Estimates, from a fitted model

For each compound: ML-estimated elastic constant C13 [gigapascals]; ML-estimated formation enthalpy [eV/at.]; ML-estimated melting point [K]
Ba5Nb3HO12: 53 -3.1 1783
CS: 2.3 0.37 217
Ca4OF6: 53 -4.1 1724
Nb2Te: 62 -0.35 1954
trigonal N3Zr2 (P-3m1): 130 -1.7 2575
HoZr4Al6V2: 56 -0.45 1725
EuOF: 74 -3.8 2060
Rh3Ni2: 170 0.01 1743
Ba(HS)2: 15 -1.1 825
Sr3YB3O9: 48 -3.3 1768
F2: 2.7 -0.22 78.0
Hf7Al3: 80 -0.31 1908
YB2Co2C: 130 -0.49 1937
CsNiPt2I8Br3: 8 -0.48 627
Be0.97Zn0.03O: 100 -3.1 2226
HfZnO3: 130 -3.0 2043
Al0.3Sc0.7N: 110 -2.0 2514
La3Mg: 22 -0.10 1033
Bi2Te2S0.3O0.7: 25 -0.42 862
Bi0.9O0.1: 31 -0.14 558
Mn0.01H2Pb0.99O2: 12 -1.0 681